Machine-learning estimates, not calculations

| formula | case | theory | binding energy (positive if they attract) (Fermi level at the conduction band's bottom) [eV] |
|---|---|---|---|
| baddeleyite-type HfO2 | Sn occupying one Hf site directly beside substitutional Be on the Hf site | estimated HSE06 | -0.16 |